O3PSr (130) (Cmcm, No. 63), from the bulk band edges / ML-r2SCAN+U / ionization potential (IP) 5.16 eV
O3Pr4 (R-3m, No. 166) / ML-GGA-PBEsol (remark: 4f levels left out) / estimated band gap 0.00 eV
Fm-3m SrS(100) on F-43m InP(100), fit 2 / ML-r2SCAN+rVV10 with HSE06 band edges / valence band offset Ev(SrS) − Ev(InP) -1.38 eV
HfRh3Zn2 (11-20) (P-3m1, No. 164) / ML-r2SCAN+rVV10 / surface energy 2.31 J m-2
LiMnO7P2 (R3m, No. 160) / ML-r2SCAN+U, with HSE06's ε∞ / total (electronic + ionic) dielectric constant 7.6
MnNi4Sc (210) (F-43m, No. 216) / ML-r²SCAN / surface energy 2.22 J m-2
Fm-3m Cu (110)/Fm-3m KI (100) interface / ML-r2SCAN+rVV10 with HSE06 band edges (remark: this method failed a lab check) / φBn 1.62 eV
Cs5O9Zn6 (P1, No. 1) / ML-r2SCAN+U / estimated band gap 0.73 eV
S9H12F9ON (R3c) / ML-r2SCAN+rVV10 / mh 9.3 m_e
fcc Ag, dilute Sn solute / ML-r²SCAN / enthalpy of solution from the pure element 0.04 eV
In0.0625Al0.5625Ga0.375N/GaN on GaN(0001) / ML-HSE06+SOC (remark: this method failed a lab check) / conduction band offset Ec(GaN) − Ec(In0.0625Al0.5625Ga0.375N) -0.45 eV
Be3Cu3Hf6Ir2 (Pmma, No. 51) / ML-PBEsol+SOC / bulk resistivity at room temperature 86 μΩ cm
CaHISe (11-20) (P63mc, No. 186), from the bulk band edges / ML-HSE / ionization potential (IP) 6.40 eV
Mg2SeS (R-3m), Ge on S's site / an ML model of the study of a defect (r2SCAN+rVV10, against HSE06's band edges, with one trapped carrier's self-interaction removed) (remark: further charges may be stable) / defect formation energy at mid-gap under the most favorable growth conditions 2.31 eV
CoFeTa4 (I422, No. 97) / ML-r²SCAN / plasma frequency ωp 2.79 eV
V2O5 (C2/c), Mo on V's site / ML-HSE (remark: further charges may be stable) / E(+/0) - E_VBM 2.27 eV
Be4CaMgP4 (P2/m, No. 10), 300 K / ML-r2SCAN+rVV10 / κ_lat without phonon-isotope scattering 8.7 W/mK
PbRhPuO6 (P-31c), Pu and Pb on each other's sites, charge: 0 / ML-r2SCAN+U / energy required to interchange two atoms on nearby lattice sites 1.64 eV
ClRa4Se3 (010) (Cmmm, No. 65) / ML-r²SCAN / surface energy 0.31 J m-2
Ta2Ru4ZnPb (R-3m), (11-26) surface / ML-r²SCAN / work function φ 4.13 eV
Cu2ZnZr2 (010) (Cmcm, No. 63) / ML-GGA-PBEsol / surface energy 1.77 J m-2
Pt3Te2 (110) (Cmcm, No. 63) / ML-r²SCAN / work function φ 4.71 eV
Pd (111) bonded to NaCl (110) / ML-r2SCAN+rVV10 with HSE06 band edges / φBn 3.08 eV
Ce3Ga4Si6 (P-3m1), (10-15) surface / ML-r²SCAN / surface energy 0.81 J m-2
Co5CuTe8 (110) (F-43m, No. 216) / ML-r²SCAN / work function φ 4.91 eV
O8Sr6Ti (R32, No. 155) / ML-r²SCAN / clamped-ion permittivity ε∞ computed with the r2SCAN functional 3.68
Mg2Nb2O7 (100) (P-1, No. 2), from the bulk band edges / ML-r²SCAN / ionization potential (IP) 7.77 eV
In0.375Ga0.625As/In0.875Al0.125As0.3125P0.6875 on InP(110) / ML-HSE06+SOC (remark: this method failed a lab check) / valence band offset Ev(In0.375Ga0.625As) − Ev(In0.875Al0.125As0.3125P0.6875) 0.37 eV
Li2S2SnTe (Imm2, No. 44), vacancy on the tellurium sublattice (V_Te) / ML-HSE (remark: further charges may be stable) / acceptor ionization energy (0/−) 2.07 eV
monolayer α-In2Se3 (tetrahedral In down) on NbSe2 / ML-r2SCAN+rVV10 with HSE06 band edges (remark: this method failed a lab check) / φBn 1.34 eV
BaO3Ta (Pm-3m, No. 221), O_i diffusion, path: the easiest / ML-r2SCAN on a learned potential's paths / migration energy 0.70 eV
bct In, dilute La solute / ML-r²SCAN / enthalpy of solution from the pure element -1.88 eV